Estimated by a model fitted to DFT

Si2N2O in Cmc21, P on Si's site next to S on O's site
functional: ML-estimated HSE06
binding energy of the -3 complex: 1.41 eV

anatase TiO2 in I41/amd, Na on Ti's site next to interstitial C
functional: ML-estimated HSE06
pair binding energy at total charge +1: 1.88 eV

3C-SiC in F-43m, Mg_C-N_C complex
functional: ML-estimated HSE06
remark: shallow levels aren't counted
thermodynamic +3/+2 level above the valence band: 0.12 eV

wurtzite AlN, first-neighbour pair formed by As occupying one N site and substitutional Mn on the Al site
functional: ML-estimated HSE06
binding energy (attraction positive) for As_N(+1) + Mn_Al(+1) → As_N–Mn_Al(+2): 1.31 eV